Surrogate-model predictions

Ga2O3 (space group C2/m), Fe(i) with charge 0, β-phase / ML-r2SCAN / migration barrier: 0.15 eV
zinc-blende GaAs, bromine on the arsenic site paired with a sodium atom at an interstitial site / ML-HSE06 / binding energy of the pair in charge state +1: 0.19 eV
bixbyite Sc2O3, Li-on-Sc substitution directly beside a single W atom replacing Sc / ML-HSE06 (remark: shallow levels aren't counted) / transition level above valence band (+2/+1): 0.42 eV
wurtzite AlN (space group P63mc), K interstitial beside an extra, interstitial C atom / ML-HSE06 / neutral-state association energy: 3.3 eV
monoclinic HfO2 (space group P21/c), sodium in place of one hafnium atom paired with an extra, interstitial nitrogen atom / estimated HSE06 (remark: shallow levels aren't counted) / +3/+2 level, VBM-referenced: 0.24 eV
monoclinic ZrO2, P on O's site next to interstitial F / estimated HSE06 / binding energy for all-neutral constituents: 3.04 eV
tetragonal SrTiO3 (space group I4/mcm), complex of a Si_O substitution and a W_Sr substitution / ML-estimated HSE06 (remark: shallow levels aren't counted) / +2/+1 level relative to the VBM: 2.66 eV
zircon-type HfSiO4, one Ag atom in place of a host Si atom with one F atom in an interstitial position as its nearest neighbour / ML-HSE06 / stabilization energy of the pair in Ag_Si(0) + F_i(0) → Ag_Si–F_i(0): 1.49 eV
silicon, mobile interstitial Au in the 0 charge state / ML-predicted r2SCAN / migration barrier: 0.29 eV
3C-SiC, B substituting for Si paired with a K atom at an interstitial site / surrogate HSE06 / neutral complex dissociation energy: 2.82 eV
diamond, extra, interstitial iron atom paired with interstitial oxygen / ML-estimated HSE06 (remark: shallow levels aren't counted) / energy of the +1/-1 transition below the conduction band bottom: 2.25 eV
α-Al2O3, C_Al-Lu_Al complex / ML-HSE06 / energy lowering upon pairing, C_Al(+2) + Lu_Al(+1) → C_Al–Lu_Al(+3): 0.42 eV
fluorite CeO2, substitutional potassium on the cerium sublattice next to substitutional tin on the cerium sublattice / ML-estimated HSE06 / reaction energy gain for K_Ce(+1) + Sn_Ce(0) → K_Ce–Sn_Ce(+1): 0.84 eV
rutile GeO2, first-neighbour pair formed by one Be atom in place of a host Ge atom and As at a site normally held by Ge / ML-predicted HSE06 / binding energy at E_F = the valence band's top: 0.1 eV
α-quartz SiO2, Cu_i-N_i pair / ML-estimated HSE06 / defect-pair binding energy for Cu_i(+1) + N_i(+1) → Cu_i–N_i(+2): -0.49 eV
WSe2, -1 state of Sb on interstitial sites, bulk 2H / surrogate HSE06 / long-range migration barrier: 1.11 eV